* CuGaNb6(221) (#200): ML-r2SCAN surface formation energy 2.21 J/m2
* W(110)/Sn-terminated Zr2SnC(0001) interface: ML-r2SCAN+rVV10 (remark: this method failed a lab check) work of separation 3.63 J/m2
* Na2AuBi2 (C2/m), (310) surface: ML-RPBE OH adsorption energy (RPBE) -0.29 eV
* Pnma SrIn2O4(001) on Pm-3m BaSnO3(110): ML-r2SCAN+rVV10 with HSE06 band edges ΔEv (SrIn2O4 relative to BaSnO3) 0.45 eV
* monolayer SnS2 on Au(110): ML-r2SCAN+rVV10 ideal work of separation (unrelaxed) 0.82 J/m2
* MgS0.125Se0.5625Te0.3125/Zn0.125Cd0.875S0.625Se0.375 heterojunction, strained to InP (110): ML-HSE06 + spin-orbit coupling (remark: this method failed a lab check) ΔEv (MgS0.125Se0.5625Te0.3125 relative to Zn0.125Cd0.875S0.625Se0.375) 0.26 eV
* In0.3125Al0.6875N/Al0.875Ga0.125N heterojunction, strained to AlN (0001): ML-HSE06 + spin-orbit coupling (remark: this method failed a lab check) ΔEc (Al0.875Ga0.125N relative to In0.3125Al0.6875N) 1.52 eV
* Zn2MgNa9H15 (#14): ML-r2SCAN static dielectric constant 9.6
* Sr2SbO3F (#129), neutral vacant strontium site, Sr-rich: ML-r2SCAN+U defect formation enthalpy ΔHf 6.08 eV
* CdTe(001)/LaRh2 interface: ML-r2SCAN interfacial energy γ -0.17 J/m2
* ZrLiCsS3 (#63): ML-r2SCAN ε∞ (r2SCAN) 5.35
* CdS/InAs heterojunction, strained to InP (001): ML-HSE06 + spin-orbit coupling (remark: this method failed a lab check) ΔEc (InAs relative to CdS) -0.28 eV
* Zr2PtAl2 (P4/mbm): ML-r2SCAN elastic shear modulus 86 GPa
* SnMnP4O12 (#15): ML-r2SCAN formation energy per atom -2.22 eV per atom
* Cs2Sm2ZrAs (P4mm): ML-r2SCAN+rVV10 (remark: 4f levels left out) predicted Eg 0.00 eV
* Nb5K5Te6O9 (#160), fluorine at the oxygen position: ML-HSE06 (remark: further charges may be stable) (1+/0) level relative to the valence band maximum 0.97 eV
* amorphous silicon phosphorus niobium oxide (Si0.68P0.2Nb0.12O2.16): ML-r2SCAN+rVV10 (remark: a learned potential made the glass) elastic modulus 60 GPa
* GaInSe3 (#3): ML-HSE06+D3 predicted Eg 1.93 eV
* solid solution of cadmium in titanium at a temperature of 500 K: ML-r2SCAN grain-boundary segregation free energy ΔG_seg -0.26 eV
* Mn2LiSe2S2 (#216): ML-r2SCAN bulk elastic modulus 53 GPa
* Nb2Gd2CaBa3O12 (#224): ML-HSEsol (remark: without LO-TO splitting) highest Γ-point phonon frequency 837 cm^-1
* largely disordered AgPb in contact with Al2O3: ML-r2SCAN (remark: a learned potential made the glass; this method failed a lab check) WF_eff 3.99 eV
* La2O3 (#206): ML-r2SCAN bulk elastic modulus 118 GPa
* Zn2In2Te (R-3m): ML-r2SCAN bulk elastic modulus 43.5 GPa